ML-r2SCAN+rVV10 gives the lead niobium selenide Pb2NbSe2 (#6) an E_f of -0.6 eV atom⁻¹. ML-HSEsol gives the silver magnesium gallium sulfide AgMg2GaS4 (#121) a total (electronic + ionic) dielectric constant of 7. ML-DFT-HSE06 predicts that CdInGaSe4 (I-4) has a predicted band gap Eg of 2.1 eV. ML-optB86b-vdW gives SrCo3 (C2/m) an E_f of 0.2 eV atom⁻¹. ML-DFT-r2SCAN gives the Pt-Au-Ga-Sn compound PtAu2Ga2Sn2 (#12) a plasma frequency of 6.0 eV. ML-r2SCAN+U predicts that Mn3OF8 (#9) has a hole eff. mass of 6 m0. ML-r2SCAN+rVV10 with HSE06 band edges predicts that Fm-3m KCl(100) on Pm-3m SrTiO3(100) has a VBO (film relative to the substrate) of -0.5 eV. ML-DFT-r2SCAN gives amorphous Mo83Ni17 (at.%) (remark: a learned potential made the glass) a density (d) of 9.9 g cm⁻³.